Compound & Space group & Case & Theory & Remark & Result \\
\hline
Ni & Fm-3m & dilute Ge solute & ML-r2SCAN & - & solution enthalpy referenced to the pure solute element -0.78 eV \\
lithium calcium bromide (LiCaBr5) & Pnma & - & ML-r2SCAN & without LO-TO splitting & highest Γ-point phonon frequency 295 cm^-1 \\
Ta9WO25 & C2 & - & ML-HSE06 & - & hole eff. mass 15.1 mₑ \\
CdScO5As & C2/c & - & ML-r2SCAN+U & without LO-TO splitting & highest Γ-point phonon frequency 868 cm^-1 \\
cobalt aluminum boride (Co3AlB) & Pm-3m & - & ML-r2SCAN & - & formation energy -0.19 eV atom⁻¹ \\
Ca-Y-Pd compound Ca2YPd & Fm-3m & - & ML-r2SCAN & - & formation energy -0.31 eV atom⁻¹ \\
Mg4KSbTe3 & P-3m1 & - & ML-r2SCAN & - & r2SCAN-calculated ε_inf 5.72 \\
La-Pd-Ag compound LaPd4Ag8 & I4/mmm & - & ML-r2SCAN & - & plasma frequency ωp 4.43 eV \\
ordered ZnTe0.875S0.125 & F-43m & - & ML-GW (G0W0@r2SCAN) & - & predicted band-gap energy 2.12 eV \\
single-layer ZrNCl supported on PdBi2 & - & - & ML-r2SCAN+rVV10 & - & unrelaxed work of adhesion 0.29 J/m² \\
CrSr2SbO6 & P2_1/c & at 300 K & ML-r2SCAN+U & - & monoisotopic lattice thermal conductivity 4.2 W/(m K) \\
BiLuO3/PbTiO3 on KNbO3(001) & - & - & an ML model of a dielectric-dependent hybrid + SOC & this method failed a lab check & ΔEc (second layer relative to the first layer) -1.23 eV \\